Throughout this document, values are a machine-learned model's estimates of what the named functional would produce, not calculations or measurements. Some random noise has been added.

Estimated dopant segregation energy for the TiCu (relaxed from COD 1524654)/Ge(001) interface with a single Mo interstitial (remark: an idealized interface) (ML-r²SCAN): about -3.6 eV.
Based on ML-r²SCAN, the segregation energy per atom (most stable interface position minus a position inside the semiconductor) for the Be_Si substitutional defect where Ca meets Si(111) (remark: an idealized interface) is estimated at -1.1 eV.
The ML-r²SCAN prediction for the best-site segregation energy of B substituting for Si at the junction of SrSi (relaxed from COD 1538529) and SiGe(110) (remark: an idealized interface) is -0.7 eV.
Using ML-r²SCAN, we find that the segregation energy for Zn on Si(110) with an interstitial Au atom at the interface (remark: an idealized interface) is about -2.58 eV.
We report the ML-r²SCAN segregation energy (dopant energy at the best interface site minus that inside the semiconductor) for an extra Zr atom between lattice sites in the interfacial region of TiPt3/Si(110) (remark: an idealized interface) as -2.3 eV.
For Mg on the Ge sublattice at the interface of Ge(110) with an overlayer of TaGe2 (remark: an idealized interface), we find the ML-r²SCAN bulk-to-interface segregation energy to be -1.50 eV.
For the best-site segregation energy for an interface between V5Si3 and SiGe(001) containing a substitutional C atom (remark: an idealized interface), the ML-r²SCAN value is -1.5 eV.
The ML-r²SCAN bulk-to-interface transfer energy (dopant energy at the best interface site minus that in the semiconductor) for S at a site normally held by Si at the plane of contact between PtGe2 and Si(110) (remark: an idealized interface) is -2.6 eV.
For the segregation energy for the Ni interstitial at the interface of Pt (fcc) on Ge(111) (remark: an idealized interface), the ML-r²SCAN value is -1.21 eV.
